Surrogate-model predictions for possibly hypothetical materials (not simulated directly):

When GaSb0.6875P0.3125/Al0.8125Ga0.1875As0.5Sb0.5, strained to Si (110) is calculated with ML-HSE06 with spin–orbit coupling (remark: this method failed a lab check), the valence band discontinuity ΔE_v (positive if higher in GaP0.3125Sb0.6875) is 0.51 eV. When Cs2O2 in Immm is calculated with ML-DD-r2SCANH with spin-orbit coupling, the predicted energy band gap is 4.75 eV. We ran ML-r2SCAN on MgIrP in P21/c and found that its modulus of rigidity is 60 GPa. When an Im-3m Ta(100)/Fm-3m CaS(100) Schottky contact is calculated with ML-r2SCAN+rVV10 with HSE06 band edges (remark: this method failed a lab check), the Φ_Bn is 0.24 eV.